Machine-learned estimates follow: all values approximate what the named method would give, and none is a calculation or measurement. Some random noise has been added.

Our surrogate r2SCAN estimate of the work of separation (relaxed, with the impurity staying on whichever surface gives the lower energy) for the Rh(111)/rhombohedral perovskite-type LaAlO3(10-10) boundary decorated with B impurities at 6.4e14 cm⁻² (remark: not checked against measurements) is about 1.37 J/m².
The value we adopt for the surrogate r2SCAN bulk-to-interface transfer energy (dopant energy at the best interface site minus that in the semiconductor) of an interstitial W atom at the buried interface of TiRh3-covered Si(001) (remark: an idealized interface) is about -2.69 eV.
With surrogate r2SCAN, the work of separation (relaxed separated slabs minus the joined interface, per unit area, with the impurity on its preferred side) for TiN(001) on Al-ended Ti2AlC(0001) (211 MAX structure) with H at a coverage of 1/2 ML between them (remark: not checked against measurements) is 0.78 J/m².
For Au(111) in contact with rutile-type RuO2(100) across an interface containing 8.2e14 O atoms per square centimetre (remark: not checked against measurements), the surrogate r2SCAN relaxed film-substrate work of separation is about 0.97 J/m².
The table lists the surrogate r2SCAN+rVV10 interfacial work of separation for the Co(0001)-on-molybdenum disilicide-type WSi2(001) interface carrying Si at an areal density of 8.1 nm^-2 (remark: this method has passed no lab check, and failed one on pairs that react) as 2.7 J/m2.
The surrogate HSE06 value of the vacancy-dopant cluster binding energy (amount by which the neutral cluster lies below all its isolated neutral parts) for the vacancy-dopant cluster SeBe3V in Si is 7.7 eV.
Modelling a substitutional N atom at the interface of Ni3Si (Cu3Au type) on Ge(111) (remark: an idealized interface) with surrogate r2SCAN, one finds that the interfacial segregation energy (energy at the preferred interface site, taking the semiconductor interior as zero) is -1.8 eV.
When the vacancy-dopant cluster P2Mg2V in Si (Fd-3m) is treated with surrogate HSE06, the overall cluster binding energy (all species neutral, positive when more stable than the fully separated parts) is 6.8 eV.
Based on surrogate HSE06, the neutral complex binding energy for germanium with the H-on-Ge substitution sitting right next to substitutional Sn on the Ge site is estimated at 0.7 eV.
Within the surrogate r2SCAN+rVV10 approximation, the relaxed interfacial work of separation for Ir(111) bonded to wurtzite-type GaN(10-10) with Cl impurities at 1.2e15 cm⁻² in between (remark: this method failed its lab check) takes the value 1.2 J/m2.
